According to ML-r2SCAN meta-GGA, the Si_Mn + Mn_Si antisite pair in Mn3Si8B48 [Pm, #6] (charge: 0) has a ΔE for site exchange of a nearby atom pair of 1.76 eV. According to ML-r²SCAN with HSE06 band edges, interstitial Sn in MgSnAs2 [P-4m2] (remark: further charges may be stable) has an ε(+/0) − E_v of 0.91 eV. At the ML-r2SCAN meta-GGA level, Rb2MnO3 [C2/c] shows an estimated energy gap of 0.81 eV. At the ML-HSE06+SOC level, the GaAsSb (68.75% Sb)/HgCdS (37.5% Hg) heterojunction, strained to AlAs0.8125Sb0.1875 (001) (remark: this method failed a lab check) shows a valence band lineup (first layer measured from the second layer) of 1.58 eV. According to ML-r²SCAN+rVV10 with HSE06 band edges, P63mc BeO(10-10) on Pnma CaSc2O4(100), fit 2 has a valence band lineup (film measured from the substrate) of -1.77 eV. At the ML-r²SCAN+U level, MnB4S7 [Cmcm, #63] (at 300 K) shows an isotopically pure lattice thermal conductivity of 16.7 W/mK. At the ML-r²SCAN+rVV10 level, amorphous Hf0.58La0.33Al0.09O1.79 (remark: a learned potential made the glass) shows an energy of formation of -3.72 eV per atom. According to ML-r2SCAN meta-GGA, the (111) surface of Hf3Pd2Cu [P4/mmm] has a meta-GGA (r2SCAN) adsorption energy for *F of -2.73 eV.